About these data: all values are estimated by a machine-learned model of the named method and are neither calculated nor measured. Some random noise has been added.

We report the ML-estimated HSE06 complex binding energy (sum of the two neutral formation energies minus that of the neutral pair) for Ta occupying one Zn site and a single Zn interstitial on neighbouring sites in ZnSe as 0.88 eV.
Based on ML-estimated r2SCAN, the dopant segregation energy for a single N atom replacing Ge at the buried interface of Ni2B-covered Ge(111) (remark: an idealized interface) is estimated at -0.7 eV.
The ML-estimated r2SCAN functional places the work of separation after relaxation for the Co(0001)/Sr-ended SrHfO3(101) (orthorhombic perovskite structure) junction incorporating 5.3 atoms of N per square nanometre (remark: not checked against measurements) at 0.92 J/m².
The ML-estimated HSE06 functional places the pairing energy (isolated neutral defects minus neutral pair, positive if bound) for S substituting for Te paired with O at a site normally held by Te at nearest-neighbour distance in CdTe at 0.0 eV.
The entry for a vacancy whose nearest neighbours include three C in Si (Fd-3m) records the ML-estimated HSE06 total binding energy (fully separated minus clustered, neutral charge states throughout) as 1.03 eV.
The bulk-to-interface segregation energy obtained with ML-estimated r2SCAN for the Nb_i defect placed at the Gd3Si5-on-SiGe(110) interface (remark: an idealized interface) is about -2.62 eV.
If ML-estimated HSE06 is used for Mn at an interstitial site next to one B atom in an interstitial position in rutile SnO2, the resulting neutral complex binding energy is about -0.76 eV.
The predicted segregation energy for an extra N atom between lattice sites located at the Si(110)/GdSi2 boundary (remark: an idealized interface), using ML-estimated r2SCAN, is -3.03 eV.
